Sc3CaSr2Na3F18 in P21 was studied in ML-r2SCAN+SOC, where its valence spin splitting equals 0.1 meV. NbTlNa6O6 in R-3m was studied in ML-r2SCAN+SOC, where its valence spin splitting equals 0.0 meV. Within ML-r2SCAN+SOC, Rb2KInCl6 in P21/c is found to have a valence spin splitting of 0.0 meV. Within ML-r2SCAN+SOC, Zn6Ba3Si4TeO20 in C2/m is found to have a valence spin splitting of 0.0 meV. AlCa4Cl5F6 in P-1 was studied in ML-r2SCAN+SOC, where its valence spin splitting equals 0.0 meV. Within ML-r2SCAN+SOC, Cd3(C4O4)2(OH)2 in C2/m is found to have a valence spin splitting of 0.0 meV. EuSCPCl in Pnma was studied in ML-r2SCAN+SOC, where its valence spin splitting equals 0.0 meV. Within ML-r2SCAN+SOC, PbHBrF2 in R3m is found to have a valence spin splitting of 30.7 meV.